Estimates for ideal, clean interfaces

| Formula | Theory | Remark | W_sep [J m⁻²] |
|---|---|---|---|
| cubic TaIr3(111) with a rhombohedral B13C2(0001) overlayer | ML-predicted r2SCAN+rVV10 | - | 5 |
| orthorhombic InS(100) with a face-centered cubic Pt(111) overlayer | ML-predicted r2SCAN+rVV10 | this method failed a lab check: work of separation | 1.38 |